Estimated by a model fitted to DFT

crystal & method & remark & result \\
\hline
film of cubic SrPd₂(111) on hcp erbium(0001) & estimated r2SCAN+rVV10 & - & interface separation energy 2.49 J m⁻² \\
lead(111)/nickel monosilicide (011) (MnP structure) interface & estimated r2SCAN+rVV10 & this method has passed no lab check, and failed one on pairs that react & work of interfacial separation per unit area 1.47 J m⁻² \\
R3m MoS2(0001) on P63/mmc SrIn2P2(0001) & estimated r2SCAN+rVV10 & - & interface separation energy 0.62 J m⁻² \\
Pm-3m HoTl(100) on I4/mcm Mo2B(101) & estimated r2SCAN+rVV10 & - & interface separation energy 3.79 J m⁻² \\
P63/mmc Hf(0001) on P6/mmm TaB2(10-12) & estimated r2SCAN+rVV10 & - & interface separation energy 4.54 J m⁻² \\
film of γ′-Cu₃Al(100) on antifluorite sodium oxide (111) & estimated r2SCAN+rVV10 & this method failed a lab check: work of separation & interface separation energy 0.53 J m⁻² \\
film of tetragonal TiGa₃(001) on cubic cadmium selenide (100) & estimated r2SCAN+rVV10 & this method failed a lab check: work of separation & interface separation energy 1.65 J m⁻² \\
P-3m1 Ti2O(01-11) on P4mm BaTiO3(100) & estimated r2SCAN+rVV10 & this method failed a lab check: work of separation & interface separation energy 2.84 J m⁻² \\
film of tetragonal copper dialuminide (101) on tetragonal ditantalum boride (101) & estimated r2SCAN+rVV10 & - & interface separation energy 4.63 J m⁻² \\
Pnma GdAlO3(100) on P-4m2 InGaSb2(100) [zincblende (110)] & estimated r2SCAN+rVV10 & - & interface separation energy 0.38 J m⁻² \\
beryllium(0001)/lithium chloride (001) (rock salt structure) interface & estimated r2SCAN+rVV10 & this method failed a lab check: a work of adhesion's change between two substrates & work of interfacial separation per unit area 0.3 J m⁻² \\
film of rhombohedral nickel subsulfide (101̄1) on cubic SrTl(100) & estimated r2SCAN+rVV10 & - & interface separation energy 2.12 J m⁻² \\
film of hexagonal ruthenium(0001) on orthorhombic disilicon dinitride oxide (100) & estimated r2SCAN+rVV10 & this method failed a lab check: work of separation & interface separation energy 2.73 J m⁻² \\
I4/mmm Ca4P2O(110) on R-3 CaSnO3(01-12) & estimated r2SCAN+rVV10 & - & interface separation energy 1.12 J m⁻² \\
film of fcc cobalt(110) on cubic Ta₃Al₂C(110) & estimated r2SCAN+rVV10 & - & interface separation energy 4.22 J m⁻² \\
C2/c CaGa4O7(100) on Immm Na2PtO2(011) & estimated r2SCAN+rVV10 & - & interface separation energy 1.28 J m⁻² \\